Estimated by a model fitted to DFT

Vacancy-mediated magnesium diffusion on the carbon sublattice in 3C-SiC in F-43m (-3 charge state) was studied in estimated HSE06, where its migration barrier equals 4.45 eV.
Within estimated HSE06, Fe migration by the vacancy mechanism in ZnTe in F-43m (zinc-blende, on Zn's site, paired with a vacancy of Zn, charge +1) is found to have a migration barrier of 1.6 eV.
Within surrogate r2SCAN, Co migration by the interstitial mechanism in LiTaO3 in R3c (rhombohedral, charge +1) is found to have a migration barrier of 1.39 eV.
Lu migration by the interstitial mechanism in TiO2 in I41/amd (anatase, charge +3) was studied in surrogate r2SCAN, where its migration barrier equals 1.55 eV.